Surrogate-model predictions

Formula	System	Method	Charge-neutral pair binding energy [eV]
rutile (TiO2)	single Ge atom replacing Ti immediately neighbouring one Ge atom in place of a host Ti atom	ML-estimated HSE06	-0.05